Machine-learning estimates, not calculations

With estimated r2SCAN+rVV10, we obtain for P41212 Ti5Si4(100) on R-3m RbErO2(0001) (remark: this method failed a lab check: work of separation) a work of separation (WoS) of 0.4 J/m^2.
With estimated r2SCAN+rVV10, we obtain for γ′-Cu3Al (001) on a rhombohedral PdCoO2 (0001) substrate a work of separation (WoS) of 4.8 J/m^2.
Calculations on I4/mmm NbPd3(112) on Pna21 BeSiN2(100) with estimated r2SCAN+rVV10 (remark: this method failed a lab check: work of separation) yield a work of separation (WoS) of 3.3 J/m^2.
With estimated r2SCAN+rVV10, we obtain for tetragonal TiAl (001) on a fcc Ag (110) substrate a work of separation (WoS) of 3.1 J/m^2.